Surrogate-model predictions

We ran ML-r2SCAN+rVV10 on CuPd(110) on MoB2(10−14) (rhombohedral MoB2 structure) (remark: this method has passed no lab check, and failed one on pairs that react) and found that its work of separation W_sep is 3.43 J m⁻².

We ran ML-r2SCAN+rVV10 on Li(110) in contact with Mo-terminated SrMoO3(001) (remark: this method has passed no lab check, and failed one on pairs that react) and found that its work of separation W_sep is 1.7 J m⁻².

We ran ML-r2SCAN+rVV10 on the AcH2(111) [Fm-3m]/PdCoO2(0001) [R-3m] interface and found that its work of separation W_sep is 4.77 J m⁻².

When the ScNi2(110) [Fd-3m]/Ni3Sn4(001) [C2/m] interface is calculated with ML-r2SCAN+rVV10, the work of separation W_sep is 3.17 J m⁻².

When P4/nmm Ta2Se(001) on Fm-3m Ir(110) is calculated with ML-r2SCAN+rVV10, the work of separation W_sep is 1.73 J m⁻².

We ran ML-r2SCAN+rVV10 on the BaAg5(10-10) [P6/mmm]/Ba2Nb5O9(001) [P4/mmm] interface and found that its work of separation W_sep is 1.15 J m⁻².

We ran ML-r2SCAN+rVV10 on the BaZnO2(0001) [P3121]/InSe(0001) [P63/mmc] interface and found that its work of separation W_sep is 0.33 J m⁻².

We ran ML-r2SCAN+rVV10 on the Pd3Te2(110) [Cmcm]/Ti2AlN(0001) [P63/mmc] interface and found that its work of separation W_sep is 4.04 J m⁻².

We ran ML-r2SCAN+rVV10 on the CrO2(100) [P42/mnm]/TiB(001) [Pnma] interface and found that its work of separation W_sep is 4.17 J m⁻².

We ran ML-r2SCAN+rVV10 on the NbSi2(0001) [P6222]/TiO(001) [C2/m] interface and found that its work of separation W_sep is 2.78 J m⁻².

We ran ML-r2SCAN+rVV10 on the Pd3Sn(100) [Pm-3m]/Fe3Si(111) [Fm-3m] interface and found that its work of separation W_sep is 3.68 J m⁻².

We ran ML-r2SCAN+rVV10 on the BaPdS2(110) [Cmcm]/CuScO2(10-10) [P63/mmc] interface and found that its work of separation W_sep is 0.45 J m⁻².

We ran ML-r2SCAN+rVV10 on the BAs(110) [F-43m]/SrPo(100) [Fm-3m] interface and found that its work of separation W_sep is 0.53 J m⁻².

When Pm-3m MgAg(110) on Fm-3m Th(111) is calculated with ML-r2SCAN+rVV10, the work of separation W_sep is 1.95 J m⁻².

We ran ML-r2SCAN+rVV10 on the MgPSe3(0001) [R-3]/PtS2(0001) [P-3m1] interface and found that its work of separation W_sep is 0.3 J m⁻².

When the Co2AlSi2(0001) [P-3m1]/BaSi2O5(100) [Pnma] interface is calculated with ML-r2SCAN+rVV10 (remark: this method failed a lab check: work of separation), the work of separation W_sep is 0.29 J m⁻².

When Cmcm Pd3Te2(010) on Fm-3m Rb2S(110) is calculated with ML-r2SCAN+rVV10 (remark: this method failed a lab check: work of separation), the work of separation W_sep is 0.76 J m⁻².

We ran ML-r2SCAN+rVV10 on the Mo2B(101) [I4/mcm]/Sr3P2O8(01-12) [R-3m] interface (remark: this method failed a lab check: work of separation) and found that its work of separation W_sep is 1.36 J m⁻².

When the Ta2C(0001) [P-3m1]/Pd4Se(100) [P-421c] interface is calculated with ML-r2SCAN+rVV10, the work of separation W_sep is 5.23 J m⁻².

When the Pt(100) [Fm-3m]/Mg2Ge(110) [Fm-3m] interface is calculated with ML-r2SCAN+rVV10 (remark: this method failed a lab check: work of separation), the work of separation W_sep is 3.94 J m⁻².

When P6222 NbGe2(0001) on P63/mmc SrCuAs(10-10) is calculated with ML-r2SCAN+rVV10 (remark: this method failed a lab check: work of separation), the work of separation W_sep is 1.71 J m⁻².

We ran ML-r2SCAN+rVV10 on the WSi2(110) [I4/mmm]/Pt2Te3(0001) [R-3m] interface and found that its work of separation W_sep is 1.2 J m⁻².

We ran ML-r2SCAN+rVV10 on the NbB(010) [Cmcm]/Ti3InN(100) [Pm-3m] interface and found that its work of separation W_sep is 3.96 J m⁻².

We ran ML-r2SCAN+rVV10 on the LaGa2(0001) [P6/mmm]/Zr(0001) [P63/mmc] interface and found that its work of separation W_sep is 3.34 J m⁻².